Machine-learning estimates for known or invented materials (not calculations).

When the interchange of one Pd atom and one Co atom in CoPdSc (Cmcm) (charge: 0) is calculated with ML-DFT (r2SCAN), the total energy change on exchanging the positions of two nearby atoms is 0.34 eV.
When the interchange of one Ti atom and one Sc atom in TiScN (P3̄m1) (charge: 0) is calculated with ML-r²SCAN+rVV10, the total energy change on exchanging the positions of two nearby atoms is 0.59 eV.
We ran ML-r²SCAN+rVV10 on BiRbSe₂ (R3̄m) (for T = 300 K) and found that its isotope-pure lattice thermal conductivity (LTC) is 1.42 W/mK.
We ran ML-r²SCAN+U on FeCo₂SbO₆ (32̄1̄2) (R3) (from the bulk band edges) and found that its ionization potential (IP) is 6.56 eV.
When CoLi₂₂O₁₃ (Imm2) (for T = 300 K) is calculated with ML-DFT (r2SCAN), the isotope-pure lattice thermal conductivity (LTC) is 5.8 W/mK.
We ran ML-optB86b-vdW on Hg₇Se₃S₄ (P6̄2m) and found that its ΔE_f is -0.10 eV atom⁻¹.
When Au₂Mo₂Ni₆CO₉ (011̄4) (P3̄m1) is calculated with ML-DFT (r2SCAN), the γ_surf is 0.96 J/m^2.
We ran ML-hybrid DFT (HSE06) on MoCuAg₂S₄ (P4̄2m) and found that its ΔE_f is -0.39 eV atom⁻¹.
When interstitial Cl in Ag4MnSb2S6 (P21/c) is calculated with an ML model of the study of a defect (r²SCAN, against HSE06's band edges) (remark: further charges may be stable), the defect formation energy at mid-gap under the most favorable growth conditions is 1.60 eV.
When Mo₂Pa₃Sr₃SeO₁₈ (P1) is calculated with ML-DFT (r2SCAN), the elastic shear modulus is 43.5 GPa.
We ran ML-r²SCAN+rVV10 with HSE06 band edges on a D8m W₅Si₃(101)/monoclinic HfS₃(001) stack (remark: this method failed a lab check) and found that its Schottky barrier height for electrons is 0.19 eV.
When P63/mmc Mg(0001) on R-3m Tl2O(0001) is calculated with ML-r²SCAN+rVV10 with HSE06 band edges (remark: this method failed a lab check), the Schottky barrier height for electrons is -0.23 eV.
When amorphous (Ta₂O₅)₀.₆₁₅(HfO₂)₀.₂₉₁(Al₂O₃)₀.₀₉₄ is calculated with ML-r²SCAN+rVV10 (remark: a learned potential made the glass), the elastic modulus is 100 GPa.
We ran ML-r²SCAN+rVV10 on tetragonal CrO₂(110) grown on zircon GdVO₄(100) (remark: this method failed a lab check) and found that its work of separation is 1.15 J/m^2.
When a face-centered cubic Al(110)/cubic MgSe₂(110) stack, fit 2 is calculated with ML-r²SCAN+rVV10 with HSE06 band edges (remark: this method failed a lab check), the Schottky barrier height for electrons is 1.27 eV.
We ran ML-DFT (r2SCAN) on Al₄Pd₁₅Co (P4̄3n) and found that its ω_p is 3.41 eV.
We ran ML-DFT (r2SCAN) on GaHfAu₂ (P2₁) and found that its elastic shear modulus is 38.2 GPa.
When a cubic RbAu(110)/cubic AlAs(110) stack is calculated with ML-r²SCAN+rVV10 with HSE06 band edges, the valence band offset of RbAu with respect to AlAs is 0.42 eV.
When RuFeBaGe₂ (P4/mmm) is calculated with ML-DFT (r2SCAN), the bulk modulus B is 81 GPa.
We ran ML-DFT (r2SCAN) on Al₇Ba₆O₁₆ (I4̄3d) and found that its mean linear CTE at 300 K is 7.4 ppm/K.
When a dilute K solute in W (Im-3m) is calculated with ML-DFT (r2SCAN), the impurity solution energy relative to its pure element is 6.67 eV.
We ran an ML model of a learned potential on amorphous Si₀.₇₃Al₀.₂₇O₀.₉₃₂N₀.₆₂₂ and found that its dens. is 2.73 g cm⁻³.
We ran ML-hybrid DFT (HSE06) on Hg₂Mg₂Y₄TeSe₉ (P1) and found that its estimated band-gap energy is 1.67 eV.
We ran ML-DFT (r2SCAN) on MoZn₂YO₆ (C2/m) and found that its effective hole mass is 6.6 m0.